Machine-learning estimates (not calculations).

With ML-r2SCAN+rVV10, we obtain for LaYSiS5 in P4/nmm a mean electron effective mass of 0.68 m_e.

Calculations on C15H13BrI2N2O3 in P-1 with ML-r2SCAN+rVV10 yield a mean electron effective mass of 6.6 m_e.